Estimated by a model fitted to DFT

Within ML-estimated HSE06, the N–Sn complex (N_i–Sn_C) in 3C-silicon carbide (F-43m, cubic) is found to have a binding energy (positive = bound) for (Sn_C–N_i) (q = +3) formed from Sn_C (q = +2) + N_i (q = +1) of 0.2 eV.

The Y–Li complex (Y_i–Li_Y) in cubic yttrium oxide (Ia-3, cubic) was studied in surrogate HSE06, where its binding energy (positive = bound) for (Li_Y–Y_i) (q = +2) formed from Li_Y (q = -1) + Y_i (q = +3) equals 2.34 eV.

The Hf–As complex (Hf_In–As_In) in indium phosphide was studied in estimated HSE06 (remark: shallow levels aren't counted), where its trap level E_t − E_v (3+/2+) equals 0.28 eV.

Within ML-predicted HSE06, Mg on Si's site next to a vacancy of Si in alpha-quartz SiO2 (P3221) (remark: shallow levels aren't counted) is found to have a trap level E_t − E_v (+/0) of 1.05 eV.